These calculated values have been blurred a little, so none is exact.

Applied to the Sn_Si defect at film site 8 of Si/a-Ti<sub>0.62</sub>Si<sub>0.38</sub> interface sample 2 (coordination environment: 8 Ti, 1 Si), approximate r2SCAN (VASP, relaxed, k points: 4, spin orbit: False) gives the electron barrier height shift as -0.03 eV.
The approximate DFT-HSE06 data give the impurity energy in bulk Si<sub>0.75</sub>Ge<sub>0.25</sub> relative to bulk silicon for Al substituting for Ge or Si at the Si<sub>0.75</sub>Ge<sub>0.25</sub>/Si(110) heterointerface (1.19·10¹⁴ at./cm²) (remark: the alloy is an ordered stand-in) as -0.06 eV.
The E(0/−1) - E<sub>VBM</sub> for a missing Si atom (VSi) in 4H-SiC (remark: v_Si can rearrange into a lower defect), according to approximate DFT-HSE06, is about 1.07 eV.
Question: For the graphite/ML MoSSe (S side down) junction, what is the work of adhesion W<sub>adh</sub> for rigid separation in approximate r2SCAN+rVV10? Answer: about 0.53 J/m2.
As for tetragonal AuBr(001)/cubic Ag<sub>3</sub>PO<sub>4</sub>(100), the ΔE<sub>v</sub> (film relative to the substrate) with approximate r2SCAN+rVV10 with HSE06 band edges comes out at 0.35 eV.
When Au diffusing interstitially in fluorite-type CaF<sub>2</sub> (Fm-3m, 1+ charge state) is treated with approximate DFT-HSE06, the energy barrier for three-dimensional migration is 1.10 eV.
For monoclinic Zn<sub>3</sub>Mo<sub>2</sub>O<sub>9</sub>(001)/cubic K<sub>3</sub>OI(100), the ΔE<sub>v</sub> (film relative to the substrate) expected from approximate r2SCAN+rVV10 with HSE06 band edges is about -1.67 eV.
Going by approximate HSE06 with spin–orbit coupling, the ΔE<sub>c</sub> (second layer relative to the first layer) for Ge/Si0.40625Ge0.5Sn0.09375 on Ge(001) should be 0.4 eV.
The approximate r2SCAN+rVV10 with HSE06 band edges result for the ΔE<sub>c</sub> (film relative to the substrate) of orthorhombic Sb<sub>2</sub>S<sub>3</sub>(100)/cubic ZnS(110) is -1.07 eV.
The approximate DFT-r2SCAN upper-bound estimate of the three-dimensional migration energy barrier for Ca diffusing interstitially in β-Ga<sub>2</sub>O<sub>3</sub> (C2/m, 2+ charge state) is about 1.5 eV.
For the Ti impurity in Cu at T = 900 K, the solute segregation energy at the strongest trapping site expected from approximate DFT-r2SCAN is -0.79 eV.
The entry for C on O's site next to Sn on Ga's site in beta-Ga2O3 (C2/m) records the approximate DFT-HSE06 metastable E(+1/0) - E<sub>VBM</sub> as 3.14 eV.
Within approximate PBE0, the binding energy of the complex for (Ge<sub>La</sub>-N<sub>O</sub>)<sup>•••</sup> from Ge<sub>La</sub><sup>•</sup> + N<sub>O</sub><sup>••</sup> (isolated defects minus complex) for the Ge-N pair (GeLa–NO) in hexagonal La<sub>2</sub>O<sub>3</sub> (P-3m1) (remark: the host may rearrange around N_O(+2)) comes to 0.6 eV.
For Cu in hcp Co at 600 K, we find the approximate DFT-r2SCAN intergranular segregation free energy to be 0.02 eV.
The table lists the approximate DFT-r2SCAN interfacial segregation energy relative to bulk Si<sub>0.75</sub>Ge<sub>0.25</sub> for Bi in place of Ge or Si at the interface of Si0.75Ge0.25 on Si(110) (0.6×10¹⁴ per cm²) (remark: the alloy is an ordered stand-in) as 0.0 eV.
We consider trigonal BiPO<sub>4</sub>(10-10)/tetragonal YVO<sub>4</sub>(100), for which the approximate r2SCAN+rVV10 with HSE06 band edges ΔE<sub>c</sub> (film relative to the substrate) is 1.10 eV.
Property: work of adhesion W<sub>ad</sub> for rigid separation; system: a crystalline W<sub>3</sub>Cu/ZrO<sub>2</sub> gate stack, with 7 interfacial O atoms per nm² (remark: a learned potential made the glass); approximate DFT-r2SCAN value: 2.54 J/m2.
